Rough figures, taken from calculations and perturbed at random

β-Ga2O3 in C2/m, complex formed by a Fe dopant on a Ga site and a Li dopant on a Ga site (Fe_Ga–Li_Ga) by approximate HSE06 → E(0/-) - E_VBM 0.96 eV
zinc-blende ZnSe in F-43m, Cl on Se's site next to N on Se's site by approximate HSE06 → binding energy (positive if bound) for neutral defects 3.13 eV
SnO in P4/nmm, S migration by the vacancy mechanism, tetragonal, on O's site, paired with a vacancy of O, charge 0 by approximate HSE06 (remark: The lowest form's or the saddle's largest moves, in the smaller cell and then in HSE06, add up to over 0.8 Å, so HSE06's value is less sure) → migration energy for two-dimensional diffusion in the (0 0 1) plane 1.11 eV
CuAu-I ordered InGaAs2, complex formed by a Sn dopant on an In site and an In vacancy (Sn_In–V_In), chemically ordered alloy by approximate HSE06 (remark: Sn_In–v_In can rearrange into a lower defect; at or just beyond a band edge in HSE06) → E(+/0) - E_VBM -0.2 eV
diamond cubic Si in Fd-3m, Al on Si's site next to Se on Si's site by approximate HSE06 → binding energy (positive if bound) for (Al_Si–Se_Si)^0 formed from Al_Si^- + Se_Si^+ 1.45 eV
hexagonal La2O3 in P-3m1, F on O's site next to Zr on La's site by approximate HSE06 (remark: a level of Zr_La(0) may be missing) → binding energy (positive if bound) for (F_O–Zr_La)^+ formed from F_O^+ + Zr_La^0 0.04 eV
3C-SiC, complex formed by C on the Si site and a N dopant on a C site (C_Si–N_C) by approximate HSE06 → binding energy (positive if bound) for neutral defects 0.28 eV
wurtzite GaN in P63mc, complex formed by an In dopant on a Ga site and a N vacancy (In_Ga–V_N) by approximate HSE06 → binding energy (positive if bound) for neutral defects 0.46 eV